the interface of CdS0.0625Se0.625Te0.3125 with InGaSb (In content 12.5%) on InAs(110) was studied in ML-HSE06 + spin-orbit coupling (remark: this method failed a lab check), where its conduction band offset of In0.125Ga0.875Sb with respect to CdS0.0625Se0.625Te0.3125 equals 0.48 eV.

the interface of ZnCdTe (Zn content 6.25%) with CdMgTe (Cd content 93.75%) on Zn0.1875Cd0.8125Te(001) was studied in ML-HSE06 + spin-orbit coupling (remark: this method failed a lab check), where its conduction band offset of Cd0.9375Mg0.0625Te with respect to Zn0.0625Cd0.9375Te equals 0.04 eV.

the interface of magnesium selenide with Al0.25Ga0.75As0.6875P0.3125 on Zn0.25Cd0.3125Mg0.4375S0.75Se0.25(001) was studied in ML-HSE06 + spin-orbit coupling (remark: this method failed a lab check), where its conduction band offset of Al0.25Ga0.75As0.6875P0.3125 with respect to MgSe equals -0.13 eV.

the interface of InPSb (Sb content 56.25%) with GaAsSb (Sb content 81.25%) on In0.125Al0.875Sb(001) was studied in ML-HSE06 + spin-orbit coupling (remark: this method failed a lab check), where its conduction band offset of GaAs0.1875Sb0.8125 with respect to InP0.4375Sb0.5625 equals 0.07 eV.

Within ML-HSE06 + spin-orbit coupling, the interface of GaAsSb (Sb content 31.25%) with In0.5Al0.1875Ga0.3125P on In0.25Ga0.75As(001) (remark: this method failed a lab check) is found to have a conduction band offset of In0.5Al0.1875Ga0.3125P with respect to GaAs0.6875Sb0.3125 of 0.27 eV.

the interface of In0.3125Ga0.6875As0.875P0.125 with aluminum phosphide on InP(110) was studied in ML-HSE06 + spin-orbit coupling (remark: this method failed a lab check), where its conduction band offset of AlP with respect to In0.3125Ga0.6875As0.875P0.125 equals 0.30 eV.

the interface of indium phosphide with Al0.0625Ga0.9375As0.75Sb0.25 on In0.375Al0.625As(001) was studied in ML-HSE06 + spin-orbit coupling (remark: this method failed a lab check), where its conduction band offset of Al0.0625Ga0.9375As0.75Sb0.25 with respect to InP equals 0.08 eV.

the interface of AlAsSb (Sb content 18.75%) with Cd0.4375Mg0.5625S0.875Te0.125 on GaAs(001) was studied in ML-HSE06 + spin-orbit coupling (remark: this method failed a lab check), where its conduction band offset of Cd0.4375Mg0.5625S0.875Te0.125 with respect to AlAs0.8125Sb0.1875 equals -0.31 eV.

the interface of tin with magnesium sulfide on In0.125Al0.875As(001) was studied in ML-HSE06 + spin-orbit coupling (remark: this method failed a lab check), where its conduction band offset of MgS with respect to Sn equals 0.57 eV.

Within ML-HSE06 + spin-orbit coupling, the interface of indium phosphide with In0.75Ga0.25As0.875P0.125 on ZnTe(001) (remark: this method failed a lab check) is found to have a conduction band offset of In0.75Ga0.25As0.875P0.125 with respect to InP of -0.39 eV.

the interface of In0.8125Ga0.1875As0.0625P0.9375 with AlAsP (P content 12.5%) on GaP0.5Sb0.5(001) was studied in ML-HSE06 + spin-orbit coupling (remark: this method failed a lab check), where its conduction band offset of AlAs0.875P0.125 with respect to In0.8125Ga0.1875As0.0625P0.9375 equals 0.22 eV.

the interface of AlAsP (P content 25%) with ZnSSe (Se content 75%) on Si0.25Ge0.75(001) was studied in ML-HSE06 + spin-orbit coupling (remark: this method failed a lab check), where its conduction band offset of ZnS0.25Se0.75 with respect to AlAs0.75P0.25 equals 0.01 eV.

Al0.6875Ga0.3125P0.25Sb0.75/In0.6875Al0.3125As on InP(001) was studied in ML-HSE06 + spin-orbit coupling (remark: this method failed a lab check), where its conduction band offset of In0.6875Al0.3125As with respect to Al0.6875Ga0.3125P0.25Sb0.75 equals -0.67 eV.

Al0.8125Ga0.1875As0.5P0.5/Al0.625Ga0.375As0.625Sb0.375 on InP(001) was studied in ML-HSE06 + spin-orbit coupling (remark: this method failed a lab check), where its conduction band offset of Al0.625Ga0.375As0.625Sb0.375 with respect to Al0.8125Ga0.1875As0.5P0.5 equals 0.53 eV.

Within ML-HSE06 + spin-orbit coupling, In0.125Ga0.875N/In0.3125Al0.4375Ga0.25N on AlN(0001) (remark: this method failed a lab check) is found to have a conduction band offset of In0.3125Al0.4375Ga0.25N with respect to In0.125Ga0.875N of -0.09 eV.

the interface of ZnCdTe (Zn content 18.75%) with CdMgTe (Cd content 12.5%) on InSb(110) was studied in ML-HSE06 + spin-orbit coupling (remark: this method failed a lab check), where its conduction band offset of Cd0.125Mg0.875Te with respect to Zn0.1875Cd0.8125Te equals 0.77 eV.

Within ML-HSE06 + spin-orbit coupling, In0.25Al0.625Ga0.125As0.25P0.75/GaP0.25Sb0.75 on AlAs0.4375Sb0.5625(001) (remark: this method failed a lab check) is found to have a conduction band offset of GaP0.25Sb0.75 with respect to In0.25Al0.625Ga0.125As0.25P0.75 of 0.19 eV.

the interface of In0.25Al0.75As0.4375P0.5625 with InGaP (In content 43.75%) on GaAs(001) was studied in ML-HSE06 + spin-orbit coupling (remark: this method failed a lab check), where its conduction band offset of In0.4375Ga0.5625P with respect to In0.25Al0.75As0.4375P0.5625 equals 0.10 eV.

the interface of InAsP (P content 62.5%) with cadmium sulfide on InAs0.6875P0.3125(001) was studied in ML-HSE06 + spin-orbit coupling (remark: this method failed a lab check), where its conduction band offset of CdS with respect to InAs0.375P0.625 equals 0.08 eV.

the interface of InAlP (In content 37.5%) with GaAsSb (Sb content 37.5%) on GaAs0.75P0.25(001) was studied in ML-HSE06 + spin-orbit coupling (remark: this method failed a lab check), where its conduction band offset of GaAs0.625Sb0.375 with respect to In0.375Al0.625P equals 0.13 eV.

Within ML-HSE06 + spin-orbit coupling, In0.25Ga0.75Sb/MgSe on GaAs(001) (remark: this method failed a lab check) is found to have a conduction band offset of MgSe with respect to In0.25Ga0.75Sb of 0.36 eV.

the interface of GaPSb (Sb content 87.5%) with InAlAs (In content 50%) on InP(001) was studied in ML-HSE06 + spin-orbit coupling (remark: this method failed a lab check), where its conduction band offset of In0.5Al0.5As with respect to GaP0.125Sb0.875 equals -0.33 eV.

Within ML-HSE06 + spin-orbit coupling, the interface of AlGaN (Al content 18.75%) with In0.1875Al0.1875Ga0.625N on AlN(0001) (remark: this method failed a lab check) is found to have a conduction band offset of In0.1875Al0.1875Ga0.625N with respect to Al0.1875Ga0.8125N of -0.59 eV.

the interface of In0.0625Ga0.9375As0.875P0.125 with SiSn (Sn content 6.25%) on Ge(110) was studied in ML-HSE06 + spin-orbit coupling (remark: this method failed a lab check), where its conduction band offset of Si0.9375Sn0.0625 with respect to In0.0625Ga0.9375As0.875P0.125 equals -0.33 eV.